Machine-learning estimates for known or invented materials (not simulated directly).

amorphous aluminum tantalum oxide (Ta/(Al+Ta) = 0.42)
functional: ML-r2SCAN+rVV10
remark: a learned potential made the glass
formation energy: -3.11 eV/atom

amorphous hafnium silicon niobium oxide (Si/(Hf+Si+Nb) = 0.31, Nb/(Hf+Si+Nb) = 0.12)
functional: ML-r2SCAN+rVV10
remark: a learned potential made the glass
density: 6.40 g/cm³

Mg2LiSbP (Cm, No. 8), (11-4)-oriented surface
functional: an ML model of the study of adsorption in HSE06+D4 (starting from r2SCAN's structures)
adsorption energy of OH by HSE06+D4: -1.11 eV

TlSbO3 (P-31c)
functional: ML-r2SCAN+rVV10
predicted band gap: 2.47 eV

Ag3Ta9Te3Se2 (C2/m, No. 12)
functional: ML-DFT-r2SCAN
bulk modulus: 58 GPa

AgPF6 (silver hexafluorophosphate) (R-3, No. 148), F_i defect
functional: ML-DFT-HSE06
remark: further charges may be stable
transition level above valence band (0/-1): 1.70 eV

Ag(111) on a Sc2O3(110) substrate
functional: ML-r2SCAN+rVV10 with HSE06 band edges
electron barrier: 2.60 eV

Ca2SiO4 (I4/mmm), interstitial Cl
functional: an ML model of the study of a defect (r2SCAN, against HSE06's band edges)
remark: further charges may be stable
defect's formation energy in mid-gap, under the growth that favours it: 6.47 eV

Cs2SeBr4Cl2 (I4/mmm, No. 139)
functional: ML-r2SCAN+rVV10
mean electron mass: 0.46 electron masses

ZrYSbO6 (P-31c, No. 163)
functional: ML-DFT-r2SCAN
mean electron mass: 0.85 electron masses

SnCu2Ca (P6_3/mmc, No. 194), (10-12)-oriented surface
functional: ML-DFT-r2SCAN
work function: 3.55 eV

Ac2Mg3BSbO10 (C2/m)
functional: ML-DFT-HSE06
predicted band gap: 5.13 eV